Rough figures, taken from calculations and perturbed at random

According to approximate HSE06, the Sc–Ti complex (Sc_Hf–Ti_Hf) in ordered Hf₀.₅Zr₀.₅O₂ [Pc] (atomically ordered alloy) has a binding energy (positive if they attract) (Fermi level at the conduction band's bottom) of 0.03 eV. According to approximate HSE06, the Zr–H complex (Zr_Hf–Hᵢ) in monoclinic hafnium dioxide has a transition level above valence band (+1/-1) of 3.8 eV.